Machine-learning estimates for possibly hypothetical materials (not calculations).

Within an ML model of the study of a defect (r2SCAN, against HSE06's band edges), P_Si in ordered Ge0.5Si0.5S2 (I-4, No. 82) (remark: further charges may be stable) is found to have a defect's formation energy in mid-gap, under the growth that favours it of 0.49 eV.

CsPdRhF6 (P312, No. 149) was studied in ML-DFT (r2SCAN), where its hole mass equals 28.2 m_e.

Bi(0001) on Ta-ended Ta2B(001) (CuAl2 structure) was studied in ML-r2SCAN+rVV10 (remark: this method failed a lab check), where its work of separation equals 1.95 J/m².

Within ML-r2SCAN+D4, YMn2GeTe4Se2 (Pnma, No. 62) is found to have an estimated band gap of 0.00 eV.